| crystal | method | remark | valence offset (film less substrate) [eV] |
|---|---|---|---|
| cuprite Cu2O(111) on cubic ZnS(110) | ML-r2SCAN+rVV10 with HSE06 band edges | - | 1.00 |
| cubic Li2Te(111) on zinc-blende ZnTe(100) | ML-r2SCAN+rVV10 with HSE06 band edges | - | -0.79 |
| P42/nmc Zn3P2(100) on P-3m1 TiS2(0001) | ML-r2SCAN+rVV10 with HSE06 band edges | - | 0.06 |
| Pm-3m KTaO3(110) on P4/nmm Bi2OS2(001) | ML-r2SCAN+rVV10 with HSE06 band edges | - | -2.43 |
| tetragonal La2O2Te(103) on tetragonal Zr3GeO8(001) | ML-r2SCAN+rVV10 with HSE06 band edges | - | 3.49 |
| hexagonal CdSe(0001)A on cubic InAs(110) | ML-r2SCAN+rVV10 with HSE06 band edges | - | -0.74 |
| Pnma Sr2Sn(100) on P21/c GeS2(001) | ML-r2SCAN+rVV10 with HSE06 band edges | - | 2.67 |
| P-3m1 AgScSe2(10-10) on P-3m1 Pr2O3(0001) | ML-r2SCAN+rVV10 with HSE06 band edges | 4f levels left out | 2.32 |
| trigonal ZrSe2(0001) on cubic CdTe(110) | ML-r2SCAN+rVV10 with HSE06 band edges | - | -0.34 |
| F-43m CuCl(110) on R-3m NaHoS2(0001) | ML-r2SCAN+rVV10 with HSE06 band edges | 4f levels left out | -0.63 |
| cubic MgSe2(110) on hexagonal WSe2(0001) | ML-r2SCAN+rVV10 with HSE06 band edges | - | -0.60 |
| R3m Sb2TeSe2(0001) on P-4m2 AlInAs2(112) [zincblende (110)] | ML-r2SCAN+rVV10 with HSE06 band edges | - | -0.03 |
| trigonal InSiTe3(0001) on cubic K2O(111) | ML-r2SCAN+rVV10 with HSE06 band edges | - | -0.22 |
| rhombohedral KSmS2(0001) on tetragonal CuGaS2(110) | ML-r2SCAN+rVV10 with HSE06 band edges | 4f levels left out | 1.68 |
| tetragonal AlGaAs2(112) [zincblende (110)] on orthorhombic TiO2(010) | ML-r2SCAN+rVV10 with HSE06 band edges | - | 3.30 |
| tetragonal Ca4As2O(001) on monoclinic AlGa3N4(010) [wurtzite (11-20)] | ML-r2SCAN+rVV10 with HSE06 band edges | - | 1.72 |
| trigonal Se(10-10) on tetragonal ZnP2(001) | ML-r2SCAN+rVV10 with HSE06 band edges | - | 0.03 |
| tetragonal LaCuOS(001) on cubic AlP(111)A | ML-r2SCAN+rVV10 with HSE06 band edges | - | 0.19 |
| tetragonal AgInS2(110) on rhombohedral Ba2BiSbO6(11-20) | ML-r2SCAN+rVV10 with HSE06 band edges | - | 0.39 |
| hexagonal GaS(0001) on hexagonal Li3P(0001), coincidence cell 2 | ML-r2SCAN+rVV10 with HSE06 band edges | - | -1.81 |
| orthorhombic CaZrO3(001) on cubic AlAs(110), coincidence cell 3 | ML-r2SCAN+rVV10 with HSE06 band edges | - | -3.33 |
| zinc-blende AlSb(100) on tetragonal InGaAs2(001) [zincblende (100)] | ML-r2SCAN+rVV10 with HSE06 band edges | - | 0.07 |
| rhombohedral Ga2O3(0001) on cubic C(110), coincidence cell 3 | ML-r2SCAN+rVV10 with HSE06 band edges | - | -0.38 |
| hexagonal BN(0001) on orthorhombic FeP2(010) | ML-r2SCAN+rVV10 with HSE06 band edges | - | -0.61 |
| trigonal Hf2N2S(01-11) on cubic GaN(110) | ML-r2SCAN+rVV10 with HSE06 band edges | - | 1.18 |
| F-43m AlAs(110) on P42/mnm SnO2(100), fit 2 | ML-r2SCAN+rVV10 with HSE06 band edges | - | 2.84 |
| tetragonal AgInSe2(101) on monoclinic Te2O5(10-1), coincidence cell 2 | ML-r2SCAN+rVV10 with HSE06 band edges | - | 2.29 |
| antifluorite Mg2Si(111) on monoclinic Ba3As14(010) | ML-r2SCAN+rVV10 with HSE06 band edges | - | 1.07 |
| cubic Li2S(111) on tetragonal K2MgH4(001) | ML-r2SCAN+rVV10 with HSE06 band edges | - | -0.19 |
| L-Mg2NF(001) on trigonal GeO2(10-11) | ML-r2SCAN+rVV10 with HSE06 band edges | - | 2.86 |
| zircon-type NbBO4(100) on cubic MgS(100), coincidence cell 2 | ML-r2SCAN+rVV10 with HSE06 band edges | - | -2.57 |
| cubic Mg2Sn(111) on olivine-type Ca2GeO4(010) | ML-r2SCAN+rVV10 with HSE06 band edges | - | 4.83 |